All results below come from a machine-learned surrogate that estimates what the named method would give; none is a calculation or measurement. Some random noise has been added.

As for one W atom in an interstitial position bound to a vacant site bordered by four N in substitutional positions in silicon, the interstitial trapping energy (energy before capture minus energy after, neutral charge states throughout) with surrogate HSE06 comes out at -0.35 eV.
For In(101) deposited over P impurities at 2.4e14 cm⁻² on Co2Si-type Ni2Si(210) (remark: not checked against measurements), surrogate r2SCAN gives the relaxed work of separation (impurity left on the energetically preferred surface) as 1.2 J/m2.
For the interface between Na(110) and B-ended ZrB2(0001) (aluminium diboride structure) containing 6.4 Al atoms per square nanometre (remark: not checked against measurements), the work of separation (relaxed, with the impurity staying on whichever surface gives the lower energy) at the surrogate r2SCAN level of theory is about 1.5 J/m2.
In surrogate r2SCAN+rVV10, the relaxed interfacial work of separation associated with Au(111) on C49-type TiSi2(010) with 1/4 ML of B trapped beneath the film (remark: this method has passed no lab check, and failed one on pairs that react) is 2.3 J/m2.
For an extra Ni atom between lattice sites placed at the LaSi2 (ThSi2 type)-on-SiGe(001) interface (remark: an idealized interface), the bulk-to-interface transfer energy (dopant energy at the best interface site minus that in the semiconductor) expected from surrogate r2SCAN is about -1.5 eV.
Density functional theory with surrogate HSE06 puts the neutral-state binding energy for AlAs (F-43m) containing the S interstitial and the Li interstitial as nearest neighbours at about 1.45 eV.
The surrogate r2SCAN+rVV10 functional places the work of separation for Al(111) on B-ended TaB2(0001) (aluminium diboride structure) with 1.2e15 atoms/cm² of Mg where the two meet (remark: this method has passed no lab check, and failed one on pairs that react) at 2.2 J/m².
